Surrogate-model predictions

Within surrogate r2SCAN+rVV10, Fd-3m LuIr2(100) on a Pm-3m YZn(100) substrate is found to have a work per unit area to separate the interface into two free surfaces of 4.1 J m⁻².

Pnma SrRuO3(100) on a Fd-3m LaRu2(110) substrate was studied in surrogate r2SCAN+rVV10, where its work per unit area to separate the interface into two free surfaces equals 3.5 J m⁻².

Within surrogate r2SCAN+rVV10, Pm-3m ScPt(110) on a C2/c PrNbO4(22-1) substrate (remark: this method failed a lab check: work of separation) is found to have a work per unit area to separate the interface into two free surfaces of 1.6 J m⁻².

P63mc GaN(0001)A on a Fd-3m C(111) substrate was studied in surrogate r2SCAN+rVV10, where its work per unit area to separate the interface into two free surfaces equals 4 J m⁻².

Fm-3m LaTe(100) on Fm-3m HfN(100) was studied in surrogate r2SCAN+rVV10, where its work per unit area to separate the interface into two free surfaces equals 1 J m⁻².

I4/m Hf5Te4(110) on a Pnma Ni2Ge(100) substrate was studied in surrogate r2SCAN+rVV10, where its work per unit area to separate the interface into two free surfaces equals 2 J m⁻².

Within surrogate r2SCAN+rVV10, an Au(111) coating on WSi2(101) (molybdenum disilicide structure) (remark: this method has passed no lab check, and failed one on pairs that react) is found to have a reversible work per unit area to separate the interface into two free surfaces of 2.4 J m⁻².

Within surrogate r2SCAN+rVV10, Cr(110) on B-ended MgB2(0001) (aluminium diboride structure) (remark: this method has passed no lab check, and failed one on pairs that react) is found to have a reversible work per unit area to separate the interface into two free surfaces of 6 J m⁻².

Within surrogate r2SCAN+rVV10, Im-3m Ta(110) on a R-3m PdCoO2(01-15) substrate is found to have a work per unit area to separate the interface into two free surfaces of 4.7 J m⁻².

P63/mmc Ti2AlN(0001) on a Pnma Ni2Si(001) substrate was studied in surrogate r2SCAN+rVV10, where its work per unit area to separate the interface into two free surfaces equals 4.9 J m⁻².

Within surrogate r2SCAN+rVV10, I41/a BaWO4(112) on an Ibam Ba2ZnSb2(011) substrate is found to have a work per unit area to separate the interface into two free surfaces of 0.6 J m⁻².

Within surrogate r2SCAN+rVV10, I-42d CuGaSe2(101) on P4mm BaTiO3(110) is found to have a work per unit area to separate the interface into two free surfaces of 0.6 J m⁻².